Estimates, from a fitted model

For each compound: ML-estimated refractive index; ML-estimated volume per atom [Å^3]; ML-estimated bulk modulus B [GPa]; ML-estimated Debye characteristic temperature [K]
CaEu₆S₈, 2.44 25.0 64 272
Ge₂LuNa₃O₇, 1.65 13.98 72 386
CaO₇Si₂Sr₂, 1.67 14.13 100 496
Rb2MgAlF7, 1.41 14.15 57 396
Ba₃Gd₀.₀₃Dy₃.₉₇O₉, 1.98 17.03 110 346
CaTa3FeSnO12, 2.17 12.10 180 449
Sb₁.₆P₀.₂Bi₀.₂₄S₂.₉₆, 3.63 24.5 29 206
Mg₀.₉₇₅Al₀.₀₉₆₉B₀.₀₀₅₁Si₀.₉₂₂O₂.₉₇₄, 1.65 10.28 150 796
NaSiNO, 1.71 11.78 100 677
C₂H₈TeCl₆, 1.71 16.43 9 175
AsRb₃Se₃, 2.00 35.6 14 141
AlLiO₈S₂, 1.57 11.21 48 521
CsDyO₈S₂, 1.60 15.60 36 280
IF3, 1.69 17.30 13 174
F₂MgMo₂O₆, 1.76 14.37 39 339
Sr₀.₅Bi₀.₅F₂.₂₆, 1.64 15.13 62 283
H₄O₃V₂ (space group Pmmn), 2.04 7.72 70 573
Cs₀.₉₉Rb₀.₀₁GdW₂O₈, 2.01 14.65 90 282
Ge₂NiOS₆Sr₂, 2.17 22.4 51 283
Br₁₀I₅Nb₃, 2.64 33.8 12 117
Au₆Ba₃F₂O₁₁, 2.19 15.63 90 237
Pb0.552Cd0.1911Ca0.0819Sr0.175F2, 1.67 15.71 65 253
F₉Li₅Pt, 1.51 10.11 48 388
EuO₁₂Sr₃Ta₃, 2.02 13.70 140 412
CdO₄Te, 1.97 12.72 120 341
Zr₀.₉₆₆₇Ge₀.₀₄₀₃Se₂, 3.75 25.0 36 218
C₆IrNa₃O₁₂, 1.61 13.20 28 303
Br₂O₆Sr, 1.69 16.37 32 257
MoNd₂O₁₂Se₃, 2.02 14.15 61 312
Dy₂O₄SeSi, 2.13 14.22 120 376
Hg₂K₂O₁₂Se₃, 1.73 15.67 35 218
CrO6S (space group C2/c), 1.85 13.94 19 280